Estimates, from a fitted model

# ML-estimated volume per atom V₀ [Å³]; ML-estimated formation energy [eV/atom]
F1 Fe5 Na1 S11 U1, 19.89 -0.89